Formula & Space group & Method & Result \\
\hline
Al$_3$C$_4$F$_4$InSn$_2$ & R3m, rhombohedral & ML-r2SCAN+rVV10 & estimated band gap 1.18 eV \\
Dy$_2$S$_4$Zn & Cm, monoclinic & ML-r2SCAN+rVV10 & mean electron effective mass 0.56 m_e \\